Machine-learning estimates, not calculations

Within ML-estimated r2SCAN+rVV10, Pm-3m SrMg(100) on Pnma ZrGe(110) is found to have a work of separation of 1.91 J/m^2. Within ML-estimated r2SCAN+rVV10, a film of Co$_{2}$MnSi (110) on trigonal Si$_{3}$N$_{4}$ (10$\bar{1}$0) (remark: this method failed a lab check: work of separation) is found to have a work of separation of 2.21 J/m^2. a film of LuS (100) on Ir (100) was studied in ML-estimated r2SCAN+rVV10, where its work of separation equals 3.91 J/m^2. Pbcn V2C(110) on P4/mbm Hf3Si2(110) was studied in ML-estimated r2SCAN+rVV10, where its work of separation equals 4.9 J/m^2. a film of IrO$_{2}$ (100) on HfS$_{2}$ (0001) was studied in ML-estimated r2SCAN+rVV10 (remark: this method failed a lab check: work of separation), where its work of separation equals 0.99 J/m^2. Within ML-estimated r2SCAN+rVV10, a film of Li$_{3}$PO$_{4}$ (101) on ZnSnAs$_{2}$ (100) is found to have a work of separation of 0.69 J/m^2. Within ML-estimated r2SCAN+rVV10, Pm-3m LaMg(110) on Fm-3m Tl2PtCl6(110) (remark: this method failed a lab check: work of separation) is found to have a work of separation of 2.07 J/m^2. Within ML-estimated r2SCAN+rVV10, the Al (001)–YAlO$_{3}$ (001) interface (remark: this method failed a lab check: a work of adhesion's change between two substrates) is found to have a work of separation of 1.45 J/m^2. Within ML-estimated r2SCAN+rVV10, a film of GeS (001) on ScNbO$_{4}$ (010) is found to have a work of separation of 0.37 J/m^2. R-3m NaScO2(0001) on P4/nmm CaHBr(001) was studied in ML-estimated r2SCAN+rVV10, where its work of separation equals 0.24 J/m^2. Within ML-estimated r2SCAN+rVV10, a film of PrB$_{6}$ (111) on Mo$_{2}$N (001) is found to have a work of separation of 2.38 J/m^2. Within ML-estimated r2SCAN+rVV10, a film of AlPO$_{4}$ (0001) on Sr$_{4}$As$_{2}$O (101) is found to have a work of separation of 2 J/m^2. a film of Ru (0001) on InOF (011) was studied in ML-estimated r2SCAN+rVV10 (remark: this method failed a lab check: work of separation), where its work of separation equals 1.38 J/m^2. P63/m Nb3S4(10-10) on P63/mmc Re(10-10) was studied in ML-estimated r2SCAN+rVV10, where its work of separation equals 2.33 J/m^2. Within ML-estimated r2SCAN+rVV10, a film of TiAl (101) on TiSb$_{2}$ (101) is found to have a work of separation of 2.31 J/m^2. I4/mcm Ta2Si(112) on Pm-3m ScPt3(111) was studied in ML-estimated r2SCAN+rVV10, where its work of separation equals 4.37 J/m^2. a film of V (100) on Mg (0001) was studied in ML-estimated r2SCAN+rVV10, where its work of separation equals 2.3 J/m^2. F-43m BN(110) on Pn-3m Cu2O(110) was studied in ML-estimated r2SCAN+rVV10, where its work of separation equals 1.36 J/m^2. a film of InP (110) on MgTi$_{2}$O$_{5}$ (001) was studied in ML-estimated r2SCAN+rVV10, where its work of separation equals 0.55 J/m^2. Within ML-estimated r2SCAN+rVV10, Pm-3m MgAu(110) on Pnnm PtO2(110) (remark: this method failed a lab check: work of separation) is found to have a work of separation of 3.2 J/m^2. a film of Ba$_{3}$Nb$_{2}$O$_{8}$ (01$\bar{1}$2) on Mg$_{2}$SiO$_{4}$ (100) was studied in ML-estimated r2SCAN+rVV10, where its work of separation equals 1.05 J/m^2. Within ML-estimated r2SCAN+rVV10, a film of LaGa$_{2}$ (0001) on hexagonal CdS (0001)A (remark: this method failed a lab check: work of separation) is found to have a work of separation of 2.22 J/m^2. a film of TiGa$_{3}$ (001) on Gd$_{2}$BiO$_{2}$ (001) was studied in ML-estimated r2SCAN+rVV10, where its work of separation equals 2.72 J/m^2. Within ML-estimated r2SCAN+rVV10, a film of SrCO$_{3}$ (001) on Rb$_{2}$Te (111) is found to have a work of separation of 0.61 J/m^2. Within ML-estimated r2SCAN+rVV10, a film of BaAg$_{2}$ (112) on Pt$_{2}$Ge$_{3}$ (100) is found to have a work of separation of 2 J/m^2. Within ML-estimated r2SCAN+rVV10, Fm-3m NaCl(100) on R-3m NaN3(01-12) is found to have a work of separation of 0.24 J/m^2. a film of Nb$_{5}$Te$_{4}$ (100) on Fe$_{3}$Al$_{2}$Si$_{4}$ (010) was studied in ML-estimated r2SCAN+rVV10, where its work of separation equals 2.21 J/m^2. P4132 Nb3Al2C(110) on Pm-3m ZrIr3(110) was studied in ML-estimated r2SCAN+rVV10, where its work of separation equals 5.18 J/m^2. a film of Ga (100) on YB$_{12}$ (111) was studied in ML-estimated r2SCAN+rVV10, where its work of separation equals 2.69 J/m^2. a film of β-W (110) on PrH$_{2}$ (110) was studied in ML-estimated r2SCAN+rVV10, where its work of separation equals 2.83 J/m^2. Im-3m Cr(110) on F-43m NbRuSb(110) was studied in ML-estimated r2SCAN+rVV10 (remark: this method failed a lab check: work of separation), where its work of separation equals 3.71 J/m^2. Within ML-estimated r2SCAN+rVV10, the CuZn (110)–C54-type TiSi$_{2}$ (010) interface (remark: this method has passed no lab check, and failed one on pairs that react) is found to have a work of separation of 2.63 J/m^2.